Estimates, from a fitted model

Columns: ML-estimated work function [eV]; ML-estimated α_L [10⁻⁶/K]; ML-estimated enthalpy of formation [eV/atom]; ML-estimated melting point [K]; ML-estimated atomic volume [Å³ per atom]
GdSi₁₂ = 4.5 7.3 -0.10 1258 18.63
ZrS0.44Se1.56 = 5.3 13.7 -1.57 1555 24.5
Cs₃Se₄ = 3.5 32.0 -1.03 738 38.9
SnLi₅CI₃Ni₂ = 3.6 25.5 -0.64 846 20.3
Zn₀.₇₁₄Ga₀.₁₄₆₂Yb₀.₀₄₈₈S = 5.3 7.5 -1.07 1683 20.2
ZrS1.43Se0.57 = 5.3 12.7 -1.70 1559 23.4
HfSiTe4ICl6 = 5.3 24.9 -1.00 651 31.5
Cu₃NbS₃Se = 5.1 11.4 -0.68 1369 20.8
Gd₀.₀₅La₀.₉₅Mn₀.₉₃Sb₂ = 4.0 15.5 -0.84 1546 26.6
YFeS₃ = 4.7 13.1 -1.47 1435 19.61
Cu₃Fe₂ (I4/mmm, #139) = 4.4 15.8 0.10 1246 12.02
Ni₀.₀₂Ca₁.₉₈O = 2.7 21.5 -2.13 1612 24.4
Se₀.₉O₀.₁ = 5.0 29.4 -0.07 445 26.6
La₀.₈Tm₀.₂O₆ = 5.2 21.1 -1.22 749 15.38
NdGa₆ = 4.0 16.8 -0.37 946 19.75
SrFe₆ = 3.1 13.6 0.07 1443 15.04